| Compound | Method | Remark | Conduction band offset E_c(Zr0.8Ca0.2O1.8) − E_c(WSe2) [eV] |
|---|---|---|---|
| amorphous Zr0.8Ca0.2O1.8 on monolayer WSe2 | ML-r²SCAN with hybrid band edges | a learned potential made the glass; this method failed a lab check | 1.7 |